ML-r2SCAN+rVV10 gives Co(0001)/BaO(110) (remark: this method failed a lab check) an interface separation energy of 1.30 J m-2. ML-r2SCAN+rVV10 gives NiAl(110)/O-terminated PtCoO2(01−11) (remark: this method failed a lab check) an interface separation energy of 2.58 J m-2. ML-r2SCAN+rVV10 gives CuZn(110) on Li2O(111) (antifluorite structure) (remark: this method failed a lab check) an interface separation energy of 0.53 J m-2. ML-r2SCAN+rVV10 gives Pd(111)/C-terminated Ti3AlC(111) (remark: this method failed a lab check) an interface separation energy of 4.79 J m-2. ML-r2SCAN+rVV10 gives Ba(110)/Mo2C(111) (remark: this method failed a lab check) an interface separation energy of 2.04 J m-2. ML-r2SCAN+rVV10 gives Zn(0001)/SrMoO3(110) (remark: this method failed a lab check) an interface separation energy of 0.99 J m-2. ML-r2SCAN+rVV10 gives Cu(001)/KMgF3(110) (remark: this method failed a lab check) an interface separation energy of 0.56 J m-2. ML-r2SCAN+rVV10 predicts that Sn(100) on AlPO4(10−12) (berlinite structure) (remark: this method failed a lab check) has an interface separation energy of 0.28 J m-2. ML-r2SCAN+rVV10 predicts that Ta(110)/SrF2(110) (remark: this method failed a lab check) has an interface separation energy of 0.72 J m-2. ML-r2SCAN+rVV10 predicts that Os(0001)/CaO(001) (remark: this method failed a lab check) has an interface separation energy of 0.97 J m-2. ML-r2SCAN+rVV10 predicts that Al(111)/Ti2N(111) (remark: this method failed a lab check) has an interface separation energy of 2.37 J m-2. ML-r2SCAN+rVV10 predicts that Sr(111)/YPO4(100) (remark: this method failed a lab check) has an interface separation energy of 0.83 J m-2. ML-r2SCAN+rVV10 predicts that Pb(111)/NbSi2(11−21) (remark: this method failed a lab check) has an interface separation energy of 1.44 J m-2. ML-r2SCAN+rVV10 predicts that Pd(001)/YPO4(100) (remark: this method failed a lab check) has an interface separation energy of 0.91 J m-2. ML-r2SCAN+rVV10 gives Nb(110) on B-ended ScB2(11−21) (aluminium diboride structure) (remark: this method failed a lab check) an interface separation energy of 5.24 J m-2. ML-r2SCAN+rVV10 gives Fe(110)/YAlO3(001) (remark: this method failed a lab check) an interface separation energy of 1.88 J m-2. ML-r2SCAN+rVV10 predicts that Bi(0001)/YAlO3(100) (remark: this method failed a lab check) has an interface separation energy of 0.42 J m-2. ML-r2SCAN+rVV10 gives Sn(100)/β-silicon nitride-type Si3N4(10−10) (remark: this method failed a lab check) an interface separation energy of 1.37 J m-2. ML-r2SCAN+rVV10 gives K(110)/MoSi2(001) (remark: this method failed a lab check) an interface separation energy of 1.15 J m-2. ML-r2SCAN+rVV10 predicts that W(110)/diamond-type C(110) (remark: this method failed a lab check) has an interface separation energy of 5.75 J m-2. ML-r2SCAN+rVV10 gives Zn(0001)/YAlO3(100) (remark: this method failed a lab check) an interface separation energy of 0.82 J m-2. ML-r2SCAN+rVV10 predicts that Y(0001)/MoC(10−10) (remark: this method failed a lab check) has an interface separation energy of 4.24 J m-2. ML-r2SCAN+rVV10 predicts that Al(001)/Si-terminated Mo5Si3(110) (remark: this method failed a lab check) has an interface separation energy of 2.50 J m-2. ML-r2SCAN+rVV10 gives V(110)/B-terminated Mo2B(001) (remark: this method failed a lab check) an interface separation energy of 5.73 J m-2.